Calculated results with some random noise added

Formula  Space group  System  Functional  Remark  Result
4H-SiC  P63mc  Ge on Si's site next to Si on C's site  approximate hybrid DFT (HSE06)  Ge_Si–Si_C(+1) can rearrange into a lower defect; Ge_Si–Si_C(0) can rearrange into a lower defect  transition level above valence band (+1/0) 0.48 eV
c-BN  -  O_N-V_B  approximate hybrid DFT (HSE06)  v_B(-3) may not be converged  binding energy (positive if they attract) (O_N(+1) + v_B(-3) → O_N–v_B(-2)) 4.11 eV
GaN  -  In_Ga-O_N  approximate hybrid DFT (HSE06)  -  binding energy (positive if they attract) (Fermi level at the conduction band's bottom) 0.39 eV
monoclinic HfO2  P21/c  Si_Hf-W_Hf  approximate hybrid DFT (HSE06)  -  binding energy (positive if they attract) (Si_Hf(0) + W_Hf(+1) → Si_Hf–W_Hf(+1)) 0.38 eV
monoclinic ZrO2  P21/c  C_O-Nb_Zr  approximate hybrid DFT (HSE06)  -  transition level above valence band (-1/-2) 4.96 eV
quartz (SiO2)  P3221  Al_Si-H_i  approximate hybrid DFT (HSE06)  -  binding energy (positive if they attract) (Al_Si(0) + H_i(+1) → Al_Si–H_i(+1)) 0.64 eV
bixbyite In2O3  Ia-3  C on O's site next to Hf on In's site  approximate hybrid DFT (HSE06)  the host may rearrange around C_O–Hf_In(+5); C_O–Hf_In(+5) may not be converged; the host may rearrange around C_O(+4)  binding energy (positive if they attract) (C_O(+4) + Hf_In(+1) → C_O–Hf_In(+5)) -1.58 eV
Si  -  B_Si-Ga_Si  approximate hybrid DFT (HSE06)  -  binding energy (positive if they attract) (B_Si(-1) + Ga_Si(-1) + h⁺ → B_Si–Ga_Si(-1)) -0.15 eV
α-Al2O3  R-3c  Ge on Al's site next to Hf on Al's site  approximate hybrid DFT (HSE06)  -  transition level above valence band (+2/0) 4.73 eV
monoclinic Ga2O3  -  S_O-Ga_i  approximate hybrid DFT (HSE06)  S_O–Ga_i(+7) may not be converged; S_O(+4) may not be converged; the host may rearrange around S_O(+4)  binding energy (positive if they attract) (Fermi level at the host's own trapped hole's level) -2.48 eV
AlN  -  interstitial Mo diffusion, charge state +2, unpaired electrons: 2  approximate hybrid DFT (HSE06)  -  migration barrier (within the (0 0 1) plane) 2.51 eV